monoclinic Sc5SiSe5 (No. 12)
functional: ML-r2SCAN+rVV10
atomisation energy per atom: 5.4 eV per atom

tetragonal BaMg6Ni2Ag4 (No. 139)
functional: ML-r2SCAN
interband imaginary permittivity ε″ at 0.75 eV: 59

hexagonal Ni6Ge2Sb (No. 189)
functional: ML-r2SCAN
elastic modulus: 128 GPa

orthorhombic RbNa4ScO4 (No. 61)
functional: ML-r2SCAN
energy of the next conduction band above the lowest one: 1.0 eV

tetragonal Ru4VPt5 (No. 123)
functional: ML-r2SCAN
maximum spin moment within an atomic sphere: 0.7 Bohr magnetons

orthorhombic Au5As2 (No. 72), (021) surface plane
functional: ML-r2SCAN
direction-averaged surface stress (tensile positive): 1.2 N/m

monoclinic Ba3GeTiN4 (No. 14)
functional: ML-r2SCAN
estimated lowest direct bandgap: 1.5 eV

monoclinic Ba3SrCa9Mg3Si8 (No. 5)
functional: ML-r2SCAN
maximum harvesting FOM (e_31,f)²/(ε_0ε_r): 0.3 GPa

triclinic C14H12CdN8O2 (No. 2)
functional: ML-r2SCAN+rVV10
F_vib(1000 K): 21 meV/atom

tetragonal Cu2HgTiSe4 (No. 121), Cu monovacancy
functional: ML-HSE06
remark: further charges may be stable
charge-state transition level (0/-) under the CBM: 1.2 eV

Lu4Bi6Pd6S21 (I-4m2)
functional: ML-r2SCAN
density of states effective mass of holes: 2.8 m_0

Tb3Hf4Fe3Ge3C2 (P4/nmm)
functional: ML-r2SCAN
C33: 207 GPa

cubic ScSb (No. 216)
functional: ML-HSE06+D3, of the electrons alone, at long wavelengths
Δn: 0.01

monoclinic Ni2Al6O5(BO3)4 (No. 8)
functional: ML-r2SCAN
largest phonon band gap: 170 1/cm

Sc2CoPt2Cu (Ibam)
functional: ML-r2SCAN
interband imaginary permittivity ε″ at 3 eV: 14

AlCrSe2 (P1)
functional: ML-r2SCAN+rVV10
C11: 70 GPa

trigonal Ba3Ca4Zn2H4S6O5 (No. 164)
functional: ML-r2SCAN+rVV10 shifted to the HSE06 gap
estimated optical absorption onset relative to E_g: 0.43 eV

InAlP (In content 56.25%)/In0.25Al0.75As0.1875Sb0.8125 grown on InAs(001)
functional: ML-HSE06 with spin–orbit coupling
estimated band gap E_g of In0.5625Al0.4375P: 1.3 eV

tetragonal Ba2Cd4SnSb3 (No. 115)
functional: ML-r2SCAN
Im(ε) at 633 nm: 16

K3Cu2F7 (I4/mmm)
functional: ML-r2SCAN
net spin moment: 0.00 μ_B/atom

Mn2CrAl (I-4m2)
functional: ML-r2SCAN
interband imaginary permittivity ε″ at 1.25 eV: 21

Mo(110) on a Li2O(110) substrate
functional: ML-r2SCAN+rVV10
equilibrium interface separation d_eq: 2.3 Å

rhombohedral AgNbO3 (No. 161), Zr on the Nb site
functional: ML-r2SCAN, against HSE06's band edges
deepest defect level measured from the nearest band edge: 0.5 eV

monoclinic Bi10O12(TeO4)3 (No. 5)
functional: ML-r2SCAN shifted to the HSE06 gap with spin–orbit coupling
RI at 589 nm: 2.4